Surrogate-model predictions

ML-HSE06 predicts that a complex of substitutional Ca on the Zn sublattice and Hf on the Zn site in ZnTe in F-43m has a defect-pair binding energy for Ca_Zn(0) + Hf_Zn(+2) → Ca_Zn–Hf_Zn(+2) of 0.11 eV.
ML-HSE06 predicts that substitutional P on the Hf site as a nearest neighbour of Si substituting for Hf in monoclinic HfO2 in P21/c has a binding energy at E_F = mid-gap of 0.92 eV.
estimated HSE06 gives the Nb_Ga-F_i pair in hexagonal GaN a charge-conserving binding energy for Nb_Ga(0) + F_i(-1) → Nb_Ga–F_i(-1) of 0.62 eV.
ML-HSE06 gives B on the Ga sublattice next to one Be atom in place of a host Ga atom in zinc-blende GaAs in F-43m a binding energy associated with B_Ga(0) + Be_Ga(-1) → B_Ga–Be_Ga(-1) of -0.07 eV.
ML-estimated HSE06 gives substitutional iron on the hafnium sublattice beside aluminum on the zirconium site in Hf0.5Zr0.5O2 in hafnia's polar orthorhombic form, with Hf and Zr in alternate (001) planes a complex binding energy, Al_Zr(-1) + Fe_Hf(-1) → Al_Zr–Fe_Hf(-2) of 0.01 eV.
ML-HSE06 predicts that the 1NN complex of a single N atom replacing O with Zr at a site normally held by Sn in litharge-type SnO has a binding energy (positive if they attract) (N_O(-1) + Zr_Sn(0) + h⁺ → N_O–Zr_Sn(0)) of 0.21 eV.
ML-predicted HSE06 predicts that the Mn_Al-H_i pair in wurtzite AlN has a defect-pair binding energy for Mn_Al(+1) + H_i(+1) → Mn_Al–H_i(+2) of -0.3 eV.
ML-estimated HSE06 predicts that substitutional Nb on the Zn site paired with As at a site normally held by O at nearest-neighbour distance in InGaZnO4 in P2/m (an ordered alloy) has a reaction energy gain for As_O(+1) + Nb_Zn(+3) → As_O–Nb_Zn(+4) of -0.38 eV.